Values estimated by a neural network for real and hypothetical materials

* Ca$_2$MnMoO$_6$ (Fm$\bar{3}$m, No. 225): ML-HSE06, on the structure from r²SCAN+U optical permittivity ε$_{opt}$ 5.2
* LaGdSi2O7 (Cmc21), neutral Si vacancy, Si-rich: ML-r2SCAN formation energy 12.4 eV
* cubic NaBr(100) contacted by fcc Au(111), lattice match 2: ML-r²SCAN+rVV10 with HSE06 band edges (remark: this method failed a lab check) φ$_{Bn}$ 2.9 eV
* amorphous (CaO)$_{0.63}$(SiO$_2$)$_{0.37}$: ML-r2SCAN (remark: a learned potential made the glass) static relative permittivity ε$_r$ 10
* amorphous (ZnO)$_{0.765}$(P$_2$O$_5$)$_{0.142}$(In$_2$O$_3$)$_{0.093}$: ML-r²SCAN+rVV10 (remark: a learned potential made the glass) per-atom formation energy -2.0 eV per atom
* amorphous Si84Zr11La5 oxide: ML-r2SCAN (remark: a learned potential made the glass) static relative permittivity ε$_r$ 5.4
* Er$_2$Sc$_7$MnAl$_3$Si$_2$ (P4/m, No. 83), (100) facet: ML-r2SCAN surface energy σ 1.4 J/m2
* Cr (elemental chromium) (Im$\bar{3}$m, No. 229), dilute Mo impurity: ML-r2SCAN E$_{sol}$ relative to the pure solute element 0.6 eV